crystal	space group	case	theory	result
SnZnSe$_{3}$	R$\bar{3}$	temperature: 300	ML-r²SCAN+rVV10	average lattice thermal conductivity κ$_{L}$ at room temperature without isotope scattering (Boltzmann transport equation, r2SCAN) 2.2 W/(m K)
Zr$_{3}$Sr$_{7}$SeO$_{16}$	P2$_{1}$	at 300 K	ML-r2SCAN	phonon thermal conductivity of the isotopically pure crystal 1.5 W/(m K)